Task: estimate the ML model of a learned potential result for a-SiYScOxNy (Si:Y:Sc = 88:9:3, O:N = 78:22).
Answer: mass per unit volume 2.7 g/cm³

Task: estimate the ML model of a learned potential result for a-As₃₀Ge₃₃Si₁₁Te₂₆.
Answer: mass per unit volume 4.9 g/cm³

Q: What does an ML model of a learned potential give for amorphous Sb21As29Se50?
A: The mass per unit volume is 4.8 g/cm³.

Task: estimate the ML model of a learned potential result for a-La₀.₃₇Al₀.₃₁Si₀.₂₃Ta₀.₀₉O₁.₇₀₅.
Answer: mass per unit volume 4.8 g/cm³